Neural-network predictions for real and hypothetical materials:

[ML-r²SCAN+rVV10] amorphous Sn0.66Hf0.34O2 (remark: a learned potential made the glass): formation energy = -2.4 eV/atom
[ML-r²SCAN] BaYZr4Ti4Mo2 (P-1), (02-3)-oriented surface: surface energy per unit area = 1.2 J m-2
[ML-r²SCAN] amorphous N8W59Zr33 (remark: a learned potential made the glass): formation energy = 0.1 eV/atom
[ML-r²SCAN] Ni6Be5Al (P4/mmm): bulk modulus B = 196 GPa
[ML-HSE] Ba3Y2O5Cl2 (I4/mmm), (102)-oriented surface, from the bulk band edges: E_vac − E_VBM = 4.8 eV
[ML-r²SCAN] Sc6FeS4 (Cmcm): ωp = 2.0 eV
[ML-r²SCAN] TaNi2Pd (I4/mmm): ΔHf = -0.3 eV/atom
[ML-r²SCAN] Sc2BiO2 (I4/mmm), (102) surface: vacuum work function = 3.7 eV